Q: What does ML-r2SCAN meta-GGA give for a neutral vacancy on the oxygen sublattice (V(O)) in Cd₃HgLu₄O₄ (#8) (O-rich)?
A: The defect formation energy is 6.31 eV.